Learned estimates of DFT results for real and hypothetical materials (not calculations)

[ML-r2SCAN+rVV10] BaSe(100) [Fm-3m]/MgB9N(10-11) [R-3m] (remark: this method failed a lab check): work of separation W_sep = 1.16 J/m^2
[ML-HSE06 + SOC] interface of Si with Sn0.0625Ge0.9375 on GaAs(001) (remark: this method failed a lab check): conduction band lineup (Ge0.9375Sn0.0625 measured from Si) = 0.64 eV
[ML-r2SCAN] NiHf4S8 [No. 12]: incompressibility = 62 GPa
[ML-HSE06 + SOC] interface of CdTe0.75S0.25 with Mg0.125Cd0.875Te on Cd0.5Mg0.5Te(110) (remark: this method failed a lab check): valence band lineup (CdS0.25Te0.75 measured from Cd0.875Mg0.125Te) = -0.04 eV
[ML-r2SCAN+rVV10] non-crystalline TaHfON (28.2 at.% Ta, 8.4 at.% Hf, 15.2 at.% O and 48.1 at.% N) (remark: a learned potential made the glass): ΔE_form = -1.83 eV per atom
[ML-r2SCAN+rVV10] BaF2(110) [Fm-3m]/LaCuOS(101) [P4/nmm], lattice match 2 (remark: this method failed a lab check): work of separation W_sep = 0.71 J/m^2
[ML-HSE06 + SOC] Al0.0625Ga0.9375N/In0.25Al0.625Ga0.125N on AlN(0001) (remark: this method failed a lab check): valence band lineup (Al0.0625Ga0.9375N measured from In0.25Al0.625Ga0.125N) = 0.04 eV
[ML-r2SCAN+rVV10] VGeAu6O9F19 [No. 14], (1 0 0) facet: ionization potential = 8.54 eV
[ML-r2SCAN+rVV10] Sr(111) on an anti-anatase-structured Mo2N(100) substrate (remark: this method failed a lab check): work of separation W_sep = 1.80 J/m^2
[ML-r2SCAN+U] K2VO(P2O7) [No. 19], (1 0 2) facet, from the bulk band edges: ionization potential = 5.81 eV
[ML-r2SCAN+rVV10 with HSE06 band edges] K2O(110) [Fm-3m]/SnTe(110) [Fm-3m] junction: valence band lineup (K2O measured from SnTe) = -1.81 eV
[ML-r2SCAN] Pt3Sn on top of InAs(100): γ_int = 0.39 J/m^2